Machine-learning estimates, not calculations

compound & symmetry & system & method & result \\
\hline
cubic BAs & F-43m & Li on B's site next to interstitial N & surrogate HSE06 & binding energy associated with Li_B(0) + N_i(0) → Li_B–N_i(0) 1.44 eV \\
zinc-blende GaP & - & Mo substituting for Ga paired with Sn substituting for Ga & ML-HSE06 & pair binding energy (Mo_Ga(-1) + Sn_Ga(+1) → Mo_Ga–Sn_Ga(0)) 0.39 eV \\
α-GaN & - & Ta_Ga-Zn_Ga complex & surrogate HSE06 & complex binding energy with E_F at the conduction band's bottom 0.43 eV \\
hafnon, HfSiO4 & - & nearest-neighbor pair of a La_Si substitution and arsenic on the oxygen site & ML-HSE06 & complex binding energy for total charge +2 3.47 eV \\